Learned estimates of DFT results for known or invented materials (not simulated directly):

Q: What does ML-r²SCAN give for Mg2O4Sb (space group I41/amd)?
A: The predicted electronic band gap is 0.00 eV.

Task: estimate the ML-r2SCAN+rVV10 result for Ba2La2Se5 (space group R-3m).
Answer: predicted electronic band gap 2.14 eV

Task: estimate the ML-r2SCAN+rVV10 result for C20H28Cd3N2O20 (space group P-1).
Answer: predicted electronic band gap 3.41 eV

Q: What does ML-GGA-PBEsol give for Cs2CuRbS4SeW (space group P21/m)?
A: The predicted electronic band gap is 0.76 eV.